ML-r2SCAN+rVV10 gives Be<sub>3</sub>AsN (Pnma) (absolute temperature 300 K) a constant-volume heat capacity of 2.73 MJ/(m³ K). ML-DFT-HSE06 predicts that the Pr<sub>2</sub>MoB<sub>2</sub>O<sub>9</sub>(010) surface (P-1) (from the bulk band edges) (remark: 4f levels left out) has an electron affinity χ of 3.39 eV. ML-DFT-r2SCAN predicts that cubic ZrV<sub>2</sub>O<sub>7</sub> (Pa-3) has a predicted volume deformation potential of the minimum direct band gap of -1.91 eV. ML-r2SCAN with HSE06 band edges gives Mg vacancy in Mg2CdZnSe4 (I-42m) (in the growth that favours it most) (remark: further charges may be stable) a defect formation energy of the 0 charge state for E<sub>F</sub> at the valence band edge of 2.44 eV.